# Neural-network predictions (not first-principles results)

ML-DFT (r2SCAN) run on MoN on 4H-SiC(000-1) finished: areal energy density of the interface = -2.77 J m-2
ML-DFT (r2SCAN) run on ErBi contact on GaAs(110) finished: areal energy density of the interface = 0.09 J m-2
ML-DFT (r2SCAN) run on LaZn4 on β-Ga2O3(-201) finished: areal energy density of the interface = -2.21 J m-2
ML-DFT (r2SCAN) run on Ni2Ga3 on β-Ga2O3(-201) finished: areal energy density of the interface = 1.41 J m-2
ML-DFT (r2SCAN) run on Hf3Rh5 contact on Ge(111) finished: areal energy density of the interface = 0.59 J m-2
ML-DFT (r2SCAN) run on Nb3Ga contact on AlP(110) finished: areal energy density of the interface = 0.63 J m-2
ML-DFT (r2SCAN) run on Yb3Si5 contact on SiGe(110) finished: areal energy density of the interface = 0.68 J m-2
ML-DFT (r2SCAN) run on ZrVSi contact on Cd2SeTe(001) finished: areal energy density of the interface = -0.12 J m-2
ML-DFT (r2SCAN) run on V3Si contact on AlGaAs2(110) finished: areal energy density of the interface = 1.10 J m-2
ML-DFT (r2SCAN) run on WIr on InAlAs2(001) finished: areal energy density of the interface = 1.26 J m-2
ML-DFT (r2SCAN) run on MoAl5 contact on AlN(10-10) finished: areal energy density of the interface = 2.03 J m-2
ML-DFT (r2SCAN) run on Hf2Ga contact on diamond(100) finished: areal energy density of the interface = 2.93 J m-2